Estimates from a network trained on simulations for possibly hypothetical materials (not simulated directly):

crystal & space group & method & largest effective transverse piezoelectric coefficient of a clamped film [C/m2] \\
\hline
Ag2 Cd1 Se2 Sn1 Te2 & C2 & ML-r2SCAN meta-GGA & 0.217 \\
Ca1 O4 Zn3 & Pmn2$_{1}$ & ML-r2SCAN meta-GGA & 2.18 \\
Ni1 O3 Zn2 & Cc & ML-r2SCAN meta-GGA & 0.98 \\
As4 Pt1 Si1 Te8 & P$\bar{4}$2m & ML-r2SCAN meta-GGA & 0.52 \\
O4 V1 Y1 & I$\bar{4}$ & ML-r2SCAN meta-GGA & 0.44 \\
Na4Al3Si3O12F & P-43n & ML-r2SCAN meta-GGA & 0.200 \\
F3 O7 Pr3 Ti2 & P2$_{1}$ & ML-r2SCAN meta-GGA & 0.86 \\
Bi1 La1 O2 Se2 Zn2 & P4mm & ML-r2SCAN meta-GGA & 1.69 \\
Al4 Ba1 O7 & Pmn2$_{1}$ & ML-r2SCAN meta-GGA & 0.53 \\
Mg4Se3S & Pmn21 & ML-r2SCAN+rVV10 and r2SCAN & 0.47 \\
Ag1 Dy1 O8 W2 & I$\bar{4}$ & ML-r2SCAN meta-GGA & 0.319 \\
H1 Li1 O3 S1 & P2$_{1}$2$_{1}$2$_{1}$ & ML-r2SCAN meta-GGA & 0.102 \\